At the ML-r²SCAN+rVV10 level, amorphous Nb35.1O18.8N46 (remark: a learned potential made the glass) shows a Young's modulus of 135 GPa. At the ML-r2SCAN meta-GGA level, triclinic Bi2O11Sr6 in P1, No. 1 shows a mean electron mass of 0.59 electron masses. At the ML-r²SCAN+rVV10 with HSE06 band edges level, VS4(11-1) covered by Co2Si(101) (remark: this method failed a lab check) shows an electron barrier of 1.09 eV. According to ML-r²SCAN+rVV10, amorphous Si38.2Al2O20.3N39.4 (remark: a learned potential made the glass) has a Young's modulus of 200 GPa. At the ML-HSE06 hybrid DFT level, monoclinic Cs2CuO4V in C2/m, No. 12 shows an electronic permittivity of 3.04. According to ML-r²SCAN+rVV10 with HSE06 band edges, ZnGeP2(100) covered by Mn3Ga(001) (remark: this method failed a lab check) has an electron barrier of 1.28 eV. According to ML-r²SCAN+rVV10 with HSE06 band edges, Pa-3 MgSe2(110) on I-42d SiO2(001) has a valence offset (film less substrate) of 3.64 eV. At the ML-r2SCAN meta-GGA level, tetragonal Ag2Pt3 in P4/m, No. 83 shows a resistivity at 300 K of 12.4 μΩ cm. At the ML-r2SCAN meta-GGA level, Na4H3Cl in R-3m shows a mean electron mass of 0.57 electron masses. According to ML-r²SCAN and r²SCAN+rVV10, rhombohedral AsBaLaTe in R3m, No. 160 has a static permittivity of 19.6. At the ML-DD-RSH-CAM level, La on Sr's site in Sr2SmBi2BO8 in I-4 (remark: further charges may be stable; 4f levels left out) shows a transition level above valence band (+1/0) of 3.71 eV. At the ML-r²SCAN with HSE06 band edges level, the Ge(110)–PdGe interface (remark: this method failed a lab check) shows an electron barrier of 0.65 eV. At the ML-r²SCAN with hybrid band edges level, the 4H-SiC–ErLaO3 interface (remark: a learned potential made the glass; this method failed a lab check; 4f levels left out) shows an electron barrier of 0.00 eV. At the ML-r²SCAN+rVV10 level, the (11-20) surface of HgSrSeS in R3m shows an ionization potential of 4.88 eV. At the ML-r²SCAN with hybrid band edges level, the 4H-SiC–Al0.8Nd0.2O0.91N0.39 interface (remark: a learned potential made the glass; this method failed a lab check; 4f levels left out) shows an electron barrier of 0.58 eV. At the ML-r2SCAN meta-GGA level, monoclinic AsO5P in Cc, No. 9 shows a hole mass of 4.3 m_e. At the ML-r²SCAN+rVV10 level, RhTe2/1L-SnS shows a unrelaxed work of separation of 0.40 J/m². According to ML-r2SCAN meta-GGA, neutral V_C in rhombohedral C5Hf4Nb in R-3m, No. 166 (C-rich limit) has a defect formation energy of 0.69 eV. According to an ML model of a dielectric-dependent hybrid+SOC, the interface of Y0.5Bi0.5Al0.25In0.75O3 with Ba0.5Sr0.5Sn0.25Ti0.75O3 (substrate: SrZr0.75Sn0.25O3(001)) (remark: this method failed a lab check) has an electron barrier from the first layer into the second of -1.20 eV. According to ML-r²SCAN+rVV10 with HSE06 band edges, cubic GaN(100) on a rhombohedral InSe(0001) substrate, fit 2 has a valence offset (film less substrate) of -1.20 eV. At the ML-r²SCAN with HSE06's shift level, amorphous Ta51Si49 oxynitride with 83% N (remark: a learned potential made the glass; this method failed a lab check) shows an estimated Tauc gap of 3.18 eV. According to ML-r²SCAN+rVV10, 1T-TaSe2/1L-ZrSe2 has a unrelaxed work of separation of 0.27 J/m². At the ML-r²SCAN+rVV10 level, cubic ordered In0.2Ga0.8As in P-43m, No. 215 (evaluated at temperature T = 300 K) shows an isotopically pure lattice thermal conductivity of 22.6 W/(m K). At the ML-r²SCAN+U level, monoclinic AgMn2O10Y2 in P2_1/c, No. 14 shows a bulk modulus of 92 GPa.